Machine-learning estimates, not calculations

Compound & Theory & Remark & Result \\
\hline
Ag$_{2}$BaGeS$_{4}$ (001) [I$\bar{4}$2m]/ZnAl$_{2}$S$_{4}$ (100) [Fd$\bar{3}$m] interface & surrogate r2SCAN+rVV10 & - & work of separation (WoS) 0.95 J/m2 \\
ScB$_{12}$ (111) [Fm$\bar{3}$m]/TiW (110) [Fd$\bar{3}$m] [bcc (110)] interface & surrogate r2SCAN+rVV10 & - & work of separation (WoS) 6.36 J/m2 \\
Pd$_{7}$Se$_{4}$ (010) [P2$_{1}$2$_{1}$2]/TiGa$_{3}$ (101) [I4/mmm] interface & surrogate r2SCAN+rVV10 & - & work of separation (WoS) 2.99 J/m2 \\
film of Mg (0001) on Mg-terminated aluminium diboride-type MgB$_{2}$ (0001) & surrogate r2SCAN+rVV10 & this method has passed no lab check, and failed one on pairs that react & interfacial cleavage energy 1.48 J/m2 \\